Estimates from a network trained on simulations for real and hypothetical materials (not simulated directly).

ML-r2SCAN predicts that the Ru(Sb) alloy at 450 K has a free energy of segregation to grain boundaries of -0.80 eV. ML-r²SCAN+U and HSE06 gives trigonal LiMgFeF₆ (space group P321, trigonal) an electronic permittivity of 2.21. ML-r2SCAN predicts that trigonal NaCrF₆ (space group P-31c, trigonal) has a formation energy of -2.66 eV/atom. ML-r²SCAN+rVV10 with HSE06 band edges predicts that Ba₃In₂O₆(001) grown on HfS₂(0001) has a valence offset (film less substrate) of 0.81 eV. ML-PBEsol predicts that rhombohedral Ti₄C₂N (space group R-3m, rhombohedral) has a predicted band gap of 0.00 eV. ML-HSE06 gives a (10-17)-oriented surface of rhombohedral Mg₂Cr₃TiS₈ (space group R-3m, rhombohedral) (from the bulk band edges) an ionization potential of 6.04 eV. ML-r2SCAN predicts that the (110) surface of Y6Rh3Au (space group Amm2) has a surface energy of 1.10 J/m2. ML-r²SCAN+U gives a neutral Cu vacancy in Cu3MgFe2O8 (space group R-3m) (Cu-rich) a formation energy of 3.02 eV. ML-r²SCAN+rVV10 gives triclinic C₃₄H₂₆ (space group P-1, triclinic) a hole mass of 4.8 m_e. ML-r²SCAN+rVV10 predicts that a (100)-oriented surface of orthorhombic RbNaSe (space group Cmcm, orthorhombic) has an ionization potential of 3.57 eV. ML-HSE06 gives the (100) surface of Ga(SO3)Cl (space group P-1) (from the bulk band edges) an ionization potential of 9.02 eV. ML-r2SCAN gives monoclinic CuZn(WO₄)₂ (space group P2₁/c, monoclinic) (remark: without LO-TO splitting) a highest zone-center phonon of 916 cm-1. ML-r²SCAN+rVV10 gives ZnO(10−10) covered by Ga(010) (remark: this method failed a lab check) a work of separation of 1.42 J/m². ML-r2SCAN gives orthorhombic TaNb₆Au (space group Amm2, orthorhombic) a plasma frequency of 5.04 eV. ML-r²SCAN with HSE06 band edges predicts that a Csᵢ center in orthorhombic CsLaTa₂O₇ (space group Pmc2₁, orthorhombic) (growth conditions most conducive to defect formation) (remark: further charges may be stable) has a formation energy with Fermi level in mid gap of 1.35 eV. ML-r²SCAN with hybrid band edges gives a film of amorphous Zr₀.₈Ho₀.₂S₁.₉ on 4H-SiC (remark: a learned potential made the glass; this method failed a lab check; 4f levels left out) an electron barrier of 0.02 eV.